{"compound": "CoCaP4O12", "space_group": "C2/c, no. 15", "method": "ML-r2SCAN+U", "remark": "without LO-TO splitting", "highest zone-center phonon frequency [cm-1]": 1333}
{"compound": "Cd2Ge2AsP3", "space_group": "C2, no. 5", "system": "indium replacing cadmium", "method": "ML-HSE06 hybrid DFT", "remark": "further charges may be stable", "transition level above valence band (+1/0) [eV]": 1.4}
{"compound": "Nb3Au on c-BN(001)", "method": "ML-r2SCAN meta-GGA", "interface energy [J/m²]": 3.3}
{"compound": "β-In0.5Al1.5O3/β-Ga0.75Al1.25O3 heterojunction on β-Al0.5In0.5GaO3(001)", "method": "an ML model of a dielectric-dependent hybrid with spin–orbit coupling", "remark": "this method failed a lab check", "hole barrier from the first layer into the second [eV]": -0.1}
{"compound": "Si3Ge covered by a-Sn0.9Si0.1O2", "method": "ML-r2SCAN with hybrid band edges", "remark": "a learned potential made the glass; this method failed a lab check", "electron barrier [eV]": -1.1}
{"compound": "crystalline PtZn on a-ZrO2", "method": "ML-r2SCAN meta-GGA", "remark": "a learned potential made the glass; this method failed a lab check", "effective work function [eV]": 4.5}
{"compound": "LaSc0.75Ga0.25O3/sodium antimonate heterojunction on SrZr0.5Sn0.5O3(001)", "method": "an ML model of a dielectric-dependent hybrid with spin–orbit coupling", "remark": "this method failed a lab check", "hole barrier from the first layer into the second [eV]": 0.4}
{"compound": "KRb3Si4Sn2Te12", "space_group": "I41md, no. 109", "method": "ML-r2SCAN meta-GGA", "mean electron effective mass [m_e]": 0.8}